These calculated values have been blurred a little, so none is exact.

Question: For V_In–Be_In in cubic InP (F-43m) (remark: Be_In–v_In(0) can rearrange into a lower defect; the host may rearrange around Be_In–v_In(0); Be_In–v_In can rearrange into a lower defect; v_In(0) can rearrange into a lower defect; the host may rearrange around v_In(0); v_In can rearrange into a lower defect), what is the association energy (positive = bound) for neutral pair from neutral constituents in approximate HSE06? Answer: about 2.04 eV.
In the approximate HSE06 description of C on O's site next to Y on Zr's site in monoclinic ZrO2 (P21/c), the association energy (positive = bound) for neutral pair from neutral constituents is about 3.39 eV.
For La on Hf's site next to interstitial H in HfSiO4 (I41/amd), approximate HSE06 gives the association energy (positive = bound) for neutral pair from neutral constituents as 5.6 eV.
Method: approximate HSE06; property: association energy (positive = bound) for neutral pair from neutral constituents; structure: Ga on As's site next to Ga on As's site in zinc-blende GaAs (F-43m); value: 0.62 eV.
Within approximate HSE06, the association energy (positive = bound) for neutral pair from neutral constituents for Te on As's site next to Zn on Ga's site in CuAu-I ordered InGaAs2 (P-4m2, an ordered alloy) comes to about 0.9 eV.
Our approximate HSE06 estimate of the association energy (positive = bound) for neutral pair from neutral constituents for V_Zn–Cl_Te in cubic ZnTe is 3.0 eV.
This section concerns O_F–Na_Ca in fluorite CaF2 (remark: the host may rearrange around Na_Ca–O_F(0)), whose association energy (positive = bound) for neutral pair from neutral constituents in approximate HSE06 is about 1.93 eV.
Here the association energy (positive = bound) for neutral pair from neutral constituents for Si_Ga–O_N in hexagonal GaN is given by approximate HSE06 as about -0.83 eV.
Checked the approximate HSE06 association energy (positive = bound) for neutral pair from neutral constituents for V_Sb–V_Ga in zinc-blende GaSb (remark: v_Sb can rearrange into a lower defect) and got about 2.18 eV.
Q: What is the approximate HSE06 association energy (positive = bound) for neutral pair from neutral constituents for H_i–Se_As in ZB GaAs? A: about 1.46 eV.
Applied to Y on Zr's site next to a vacancy of O in monoclinic ZrO2 (P21/c), approximate HSE06 gives the association energy (positive = bound) for neutral pair from neutral constituents as 4.11 eV.
We report the approximate HSE06 association energy (positive = bound) for neutral pair from neutral constituents for H_i–F_O in romarchite (SnO) as 0.56 eV.
Here the association energy (positive = bound) for neutral pair from neutral constituents for V_O–Zr_Hf in monoclinic HfO2 (P21/c) is given by approximate HSE06 as 0.13 eV.
The association energy (positive = bound) for neutral pair from neutral constituents obtained with approximate HSE06 for N_i–Ta_Hf in monoclinic HfO2 (P21/c) (remark: Ta_Hf–N_i can rearrange into a lower defect; N_i can rearrange into a lower defect) is about 2.71 eV.
For the association energy (positive = bound) for neutral pair from neutral constituents of H_i–P_Si in 3C-SiC, approximate HSE06 yields about 1.41 eV.
For F_i–V_Ge in zinc-blende SiGe (ordered alloy structure) (remark: v_Ge–F_i(0) can rearrange into a lower defect; v_Ge–F_i can rearrange into a lower defect; v_Ge(0) can rearrange into a lower defect; F_i can rearrange into a lower defect), approximate HSE06 gives the association energy (positive = bound) for neutral pair from neutral constituents as 3.19 eV.
